- CuTi2SmNdTe2O14 (space group No. 1): ML-r2SCAN and HSE06 ε(0) 18.9
- yttrium zinc cadmium telluride Y4Zn7Cd21Te35 (space group No. 2): ML-r2SCAN and r2SCAN+rVV10 ε(0) 12.2
- lanthanum copper aluminum sulfide La2CuAlS5 (space group No. 36): ML-r2SCAN and r2SCAN+rVV10 ε(0) 17.9
- TiBa3SiS4O3 (space group No. 139): ML-DFT (r2SCAN) ε(0) 19.4
- KCa2H3ICl (space group P-3m1): ML-DFT (r2SCAN) ε(0) 7.9
- Ba2Be2SiGeO8 (space group P31c): ML-r2SCAN+U and HSE06 ε(0) 9.8
- MoSr3AsH9 (space group No. 121): ML-DFT (r2SCAN) ε(0) 11.9
- barium strontium calcium sulfide BaSr3Ca4S8 (space group No. 162): ML-DFT (r2SCAN) ε(0) 11.6